Estimates from a network trained on simulations (not simulated directly).

Within ML-r²SCAN, a (0001) slab of hexagonal nickel oxide (P6$_{3}$/mmc) is found to have an E$_{surf}$ of 1.64 J m-2. Pnma ThS2(100) on R-3 ScCl3(0001) was studied in ML-r2SCAN+rVV10 with HSE06 band edges, where its E$_{v}$(ThS$_{2}$) - E$_{v}$(ScCl$_{3}$) equals 2.15 eV. Within ML-r2SCAN+rVV10, C2F12I4HgN6 (C2/c) is found to have an average electron effective mass of 3.8 m₀. monoclinic Sr$_{3}$Na$_{2}$F$_{8}$ (C2/m) was studied in ML-r²SCAN, where its average electron effective mass equals 0.58 m₀.